Neural-network predictions for materials that may not exist

the interface of In$_{0.5}$Al$_{0.5}$As$_{0.3125}$Sb$_{0.6875}$ with In$_{0.1875}$Al$_{0.375}$Ga$_{0.4375}$Sb on InP(001) was studied in ML-HSE06+SOC (remark: this method failed a lab check), where its conduction-band offset (In$_{0.1875}$Al$_{0.375}$Ga$_{0.4375}$Sb minus In$_{0.5}$Al$_{0.5}$As$_{0.3125}$Sb$_{0.6875}$) equals 0.07 eV.
Within ML-HSE06, Br₄₈Ca₇GdLaTh₇ (P1, triclinic) is found to have an estimated band gap E$_g$ of 4.19 eV.
Within ML-r2SCAN, the (023) surface of BaNd2O4 (Cmcm) is found to have an E$_{surf}$ of 0.87 J m-2.
Within ML-r2SCAN, crystalline RuW on amorphous SiO2 (remark: a learned potential made the glass; this method failed a lab check) is found to have an EWF of 4.39 eV.
Within an ML model of a learned potential, amorphous Ge26Ta7Se53As14 is found to have a density ρ of 4.54 g/cm^3.
Within ML-HSE06+D3, tetragonal Bi$_2$Te$_2$S (I4$_1$/amd) is found to have a high-frequency dielectric constant of 22.0.
a monoclinic Hf$_4$Al$_3$Co$_3$Pd$_2$(100) slab (Cm) was studied in an ML model of the study of adsorption in HSE06+D4 (starting from r2SCAN's structures), where its H adsorption energy (HSE06+D4) equals -1.07 eV.
Within ML-r2SCAN+D3, amorphous Te$_{0.54}$Ge$_{0.46}$ (remark: a learned potential made the glass) is found to have a formation energy E$_f$ of 0.05 eV atom⁻¹.
Within an ML model of a learned potential, amorphous silicon titanium oxynitride (Si$_{0.95}$Ti$_{0.05}$O$_{1.607}$N$_{0.262}$) is found to have a density ρ of 2.36 g/cm^3.
a cubic Ca$_3$SN(221) slab (Pm-3m) was studied in ML-r2SCAN, where its E$_{surf}$ equals 0.50 J m-2.
Within ML-r2SCAN+D3, amorphous S$_{0.48}$Si$_{0.29}$Ga$_{0.13}$Se$_{0.1}$ (remark: a learned potential made the glass) is found to have a formation energy E$_f$ of -0.51 eV atom⁻¹.
a TcZr gate electrode on a-HfO$_2$ was studied in ML-r2SCAN (remark: a learned potential made the glass), where its rigid work of separation equals 3.34 J m-2.
the Pd$_2$Ge/diamond(100) interface was studied in ML-r2SCAN, where its interface energy E$_{int}$ equals 4.74 J m-2.
Within ML-r2SCAN+rVV10, amorphous silicon boron oxynitride (Si$_{0.68}$B$_{0.32}$O$_{1.455}$N$_{0.257}$) (remark: a learned potential made the glass) is found to have a density ρ of 2.18 g/cm^3.
Within ML-r2SCAN, the Sc–Se antisite pair in orthorhombic Sc$_9$Se$_2$ (Cmc2$_1$) (charge: 0) is found to have a formation energy of a close antisite pair of 2.28 eV.
monoclinic YZrCo$_2$ (P2$_1$/m) was studied in ML-r2SCAN, where its estimated band gap E$_g$ equals 0.00 eV.
Within ML-HSE06, amorphous silicon aluminum yttrium oxynitride (Si$_{0.63}$Al$_{0.32}$Y$_{0.05}$O$_{1.232}$N$_{0.389}$) (remark: a learned potential made the glass) is found to have an estimated E$_g$ (with band tails) of 4.70 eV.
orthorhombic Sc$_4$PtGa$_3$ (Amm2) was studied in ML-r2SCAN, where its ΔE$_f$ equals -0.84 eV atom⁻¹.
Hydrogen in an interstitial position (H$_\text{i}$) in monoclinic LuSeO$_4$F (C2/m) (in the growth that favours it most) was studied in ML-r2SCAN with HSE06 band edges (remark: further charges may be stable), where its formation energy for E$_F$ in the middle of the band gap equals 0.95 eV.
Within ML-r2SCAN+U, triclinic RaLa$_3$Ti$_4$O$_{12}$ (P1) is found to have a m$_e$* of 1.99 m_0.
Within ML-r2SCAN with HSE06's shift, amorphous Hf86Al14 oxynitride with 35% N (remark: a learned potential made the glass; this method failed a lab check) is found to have an estimated Tauc bandgap E$_g$ of 3.61 eV.
Within ML-HSE06, triclinic SrLa$_3$Y$_2$ScHfO$_{12}$ (P1) is found to have an estimated band gap E$_g$ of 6.08 eV.
an Ir$_3$Tc gate electrode on a-HfO$_2$, with 4.5 interfacial O atoms per nm² was studied in ML-r2SCAN (remark: a learned potential made the glass), where its rigid work of separation equals 2.33 J m-2.
Within ML-PBEsol, an orthorhombic NbMoB$_2$(122) slab (Amm2) is found to have an electron work function of 4.37 eV.